# Properties predicted by machine learning for materials that may not exist (not first-principles results)

Compound, Theory, Unrelaxed work of separation [J/m²]
monolayer SnS on TiSe2, ML-r²SCAN+rVV10, 0.35